Estimates, from a fitted model

# ML-estimated hardness [GPa]
Mn2.66Rh5B1.84Si0.16: 6.4
PrIr₃Si (Pm3̄m, cubic): 7.0
SbS: 1.00
NaAgSe (Cmc2₁, orthorhombic): 0.55
Eu2Pd3Si2: 4.38
Li₂V₂Si₂NiRh: 6.3
Ba₄Na₂Ga₂SnGe₅: 2.87
Ta0.3V0.7C: 32.2
Al₀.₅₈₃Ge₂.₃₅₆Nb₃.₀₃₆₆Ti₂.₀₂₄₄: 9.6
Mn₀.₆Cu₀.₄: 4.17
Be₂Ge: 11.1
P21/c SbNO: 3.45
Sm2W2C3: 10.1
Rb₂Ca₃Nd₂Sc₂O₁₀: 6.6
As₂Ru₀.₈₈₁₁Ir₀.₀₃Os₀.₀₈Ga₀.₀₀₈₉: 9.9
HfTi₂: 2.76
TiMn₂Si₂: 11.5
Ga6Sc5: 4.76
Ca0.7Fe0.003Al0.147B2Sn0.15: 16.8
Mo0.6Ru0.4AsSe: 5.6
Ti0.49Zr0.51B2: 23.7
LiCuHgSnTe₄: 1.35
Nd₀.₆Y₀.₄: 0.53
Nb0.37Co2.63: 5.1